## interface of SrSnO₃ with K₀.₅Ag₀.₅Ta₀.₇₅Sb₀.₂₅O₃ (substrate: BaTiO₃(001))
an ML model of a dielectric-dependent hybrid+SOC results
remark: this method failed a lab check
barrier height for holes going from SrSnO₃ to K₀.₅Ag₀.₅Ta₀.₇₅Sb₀.₂₅O₃: -0.57 eV

## C10H8N6 (space group P21/c), (100) surface, from the bulk band edges
ML-DFT-r2SCAN results
ionization potential (IP): 5.71 eV

## La2Ti3Te4O17 (space group I4/mmm)
ML-DFT-r2SCAN results
effective mass (holes): 2.13 m0

## SrCaAlTaO6 (space group R3), (11-20) surface
ML-DFT-r2SCAN results
ionization potential (IP): 6.49 eV

## rhombohedral Ba₂SrTeO₆ (space group R3̄), chlorine dopant on an oxygen site
ML-r²SCAN with HSE06 band edges results
remark: further charges may be stable
ε(0/+1) − E_v: 3.77 eV

## orthorhombic barium thioaluminate (space group Fddd)
ML-r²SCANh results
remark: without LO-TO splitting
highest optical phonon frequency at Γ: 519 cm^-1

## orthorhombic Sr₃InAs₃ (space group Cmce), (112) surface plane, from the bulk band edges
ML-DFT-HSE06 results
ionization potential (IP): 3.61 eV

## tetragonal Al₄Zn₈Cr₁₅In₃ (space group I4̄m2)
ML-DFT-r2SCAN results
shear modulus G: 56 GPa

## tetragonal Y₃AlGeSi₄ (space group I4₁md), (111) surface plane
ML-RPBE results
H adsorption energy (RPBE): -0.07 eV

## orthorhombic La₂CoNiSi₄ (space group Amm2)
ML-DFT-r2SCAN results
shear modulus G: 69 GPa

## monoclinic Tl₄Si₅O₁₂ (space group C2/c), (100) surface plane
ML-DFT-r2SCAN results
surface energy: 0.25 J m-2

## rhombohedral Zr₂PdIn₃ (space group R3̄m)
ML-DFT-r2SCAN results
predicted band gap: 0.00 eV